Estimated by a model fitted to DFT

* bixbyite In$_{2}$O$_{3}$, tungsten diffusing interstitially, q=+4: ML-predicted r2SCAN meta-GGA migration barrier 1.64 eV
* tetragonal SrTiO$_{3}$, V$_{\mathrm{Sr}}$–As$_{\mathrm{O}}$ center: surrogate HSE06 hybrid DFT (remark: shallow levels aren't counted) trap level E$_{t}$ − E$_{v}$ (5+/3+) 0.99 eV
* 4H-SiC, F$_{\mathrm{i}}$–Ru$_{\mathrm{Si}}$ center: surrogate HSE06 hybrid DFT pair binding energy (positive if bound) for (Ru$_{\mathrm{Si}}$–F$_{\mathrm{i}}$)′ formed from Ru$_{\mathrm{Si}}^{×}$ + F$_{\mathrm{i}}$′ 0.66 eV
* CaF$_{2}$ in #225, N$_{\mathrm{i}}$–Sn$_{\mathrm{Ca}}$ center: ML-estimated HSE06 hybrid DFT (remark: shallow levels aren't counted) trap level E$_{t}$ − E$_{v}$ (3+/2+) 2.6 eV
* periclase (MgO), C$_{\mathrm{i}}$–Lu$_{\mathrm{Mg}}$ center: estimated HSE06 hybrid DFT pair binding energy (positive if bound) for (Lu$_{\mathrm{Mg}}$–C$_{\mathrm{i}}$)′ formed from Lu$_{\mathrm{Mg}}^{•}$ + C$_{\mathrm{i}}$′′ 1.7 eV
* cuprite (Cu$_{2}$O), Cr$_{\mathrm{i}}$–N$_{\mathrm{O}}$ center: surrogate HSE06 hybrid DFT pair binding energy (positive if bound) for (N$_{\mathrm{O}}$–Cr$_{\mathrm{i}}$)$^{•}$ formed from N$_{\mathrm{O}}$′ + Cr$_{\mathrm{i}}^{••}$ 1.79 eV
* sphalerite ZnSe, V$_{\mathrm{Zn}}$–S$_{\mathrm{Se}}$ center: ML-predicted HSE06 hybrid DFT pair binding energy (positive if bound) for neutral pair from neutral constituents 0.35 eV
* wurtzite GaN in P63mc, C on N's site next to Y on Ga's site: estimated HSE06 hybrid DFT pair binding energy (positive if bound) for neutral pair from neutral constituents 0.18 eV
* wurtzite AlN, diffusion of aluminum-site lithium via aluminum vacancies, q=-5: ML-r2SCAN meta-GGA migration barrier 2.08 eV
* sinoite (Si$_{2}$N$_{2}$O), V$_{\mathrm{O}}$–Ga$_{\mathrm{N}}$ center: ML-predicted HSE06 hybrid DFT (remark: shallow levels aren't counted) trap level E$_{t}$ − E$_{v}$ (2+/+) 0.95 eV
* diamond cubic Si, Si$_{\mathrm{i}}$–Pd$_{\mathrm{Si}}$ center: estimated HSE06 hybrid DFT pair binding energy (positive if bound) for (Pd$_{\mathrm{Si}}$–Si$_{\mathrm{i}}$)$^{×}$ formed from Pd$_{\mathrm{Si}}^{×}$ + Si$_{\mathrm{i}}^{×}$ 2.47 eV
* diamond (C), H$_{\mathrm{i}}$–Co$_{\mathrm{i}}$ center: ML-estimated HSE06 hybrid DFT pair binding energy (positive if bound) for neutral pair from neutral constituents 2.79 eV
* zircon-type ZrSiO$_{4}$, antimony diffusing interstitially, q=-1: estimated r2SCAN meta-GGA migration barrier 0.51 eV
* wurtzite BeO, gallium diffusing interstitially, q=-1: ML-predicted HSE06 hybrid DFT migration barrier 1.1 eV
* monoclinic HfO2 in P21/c, W on Hf's site next to interstitial Co: ML-estimated HSE06 hybrid DFT pair binding energy (positive if bound) for neutral pair from neutral constituents 0.44 eV
* alpha-Al$_{2}$O$_{3}$, Na$_{\mathrm{i}}$–Cu$_{\mathrm{i}}$ center: ML-predicted HSE06 hybrid DFT (remark: shallow levels aren't counted) trap level E$_{t}$ − E$_{v}$ (0/2−) 7.97 eV